Machine-learning estimates, not calculations

surrogate HSE06 run on monoclinic HfO2, substitutional Sr on the Hf site adjacent to an extra Co atom between lattice sites (remark: shallow levels aren't counted) finished: ε(-1/-2) − E_V = 4.52 eV
ML-HSE06 run on rutile TiO2, barium replacing a titanium atom next to silicon substituting for titanium finished: fixed-charge binding energy (q = -2) = 0.39 eV
estimated HSE run on wurtzite AlN (space group P63mc), vacancy of N next to interstitial vanadium (V, which isn't a vacancy) finished: binding energy E_b for (V_N-vanadium_i)^{×} from V_N^{×} + vanadium_i^{×} (> 0 is attractive) = 2.87 eV
ML-HSE06 run on silicon, interstitial Ni paired with an O_i interstitial finished: binding energy, neutral complex from neutral partners = 0.36 eV
ML-predicted HSE06 run on α-Al2O3, Sb_Al-H_i pair finished: binding energy, neutral complex from neutral partners = 1.59 eV
estimated HSE06 run on diamond-cubic Ge, first-neighbour pair formed by one Si atom in place of a host Ge atom and Te substituting for Ge finished: association energy for Si_Ge(0) + Te_Ge(+2) → Si_Ge–Te_Ge(+2) = -0.08 eV
ML-predicted HSE06 run on rock-salt MgO, one C atom in place of a host Mg atom paired with S occupying one O site at nearest-neighbour distance (remark: shallow levels aren't counted) finished: location of ε(-2/-3) above the valence band edge = 6.38 eV
surrogate HSE06 run on Hf0.5Zr0.5O2 in hafnia's polar orthorhombic form, with Hf and Zr in alternate (001) planes, first-neighbour pair formed by one La atom in place of a host Zr atom and Ga occupying one Zr site (remark: shallow levels aren't counted) finished: 0/-2 level relative to the VBM = 1.29 eV
ML-HSE06 run on wurtzite ZnO, complex of Y at a site normally held by Zn and the Zr-on-Zn substitution at nearest-neighbour separation finished: binding energy when E_F lies at mid-gap = -0.83 eV
ML-HSE06 run on wurtzite GaN (space group P63mc), complex of molybdenum in place of one gallium atom and phosphorus on the nitrogen site finished: binding energy of the pair in charge state +1 = 0.43 eV
ML-HSE06 run on hexagonal La2O3 (space group P-3m1), Zn on La's site next to interstitial Cr (remark: shallow levels aren't counted) finished: thermodynamic charge transition level (0/-1) from the valence band = 3.86 eV
estimated HSE06 run on rutile SnO2, complex of the F interstitial and P substituting for O at nearest-neighbour separation finished: fixed-charge binding energy for P_O(-1) + F_i(-1) → P_O–F_i(-2) = -0.03 eV